Surrogate-model predictions for materials that may not exist:

compound	symmetry	theory	compression modulus [GPa]
Ba4V5O15	C2/m	ML-r2SCAN+rVV10	89
Nb<sub>2</sub>Ni<sub>3</sub>Ga	P6<sub>3</sub>/mmc	ML-r²SCAN	206
Hf<sub>9</sub>Ta<sub>7</sub>N<sub>24</sub>	R3	ML-r²SCAN	245
KNaTaMoO<sub>6</sub>	P4/mmm	ML-r²SCAN	208
MgScPtPd	Pmmm	ML-r²SCAN	125
Ru10O29	P2/m	ML-r²SCAN	116
Hf<sub>3</sub>Ti<sub>5</sub>Co<sub>6</sub>Ru<sub>3</sub>	Cmc2<sub>1</sub>	ML-r²SCAN	180
Bi3AlSr3	#64	ML-r2SCAN+rVV10	34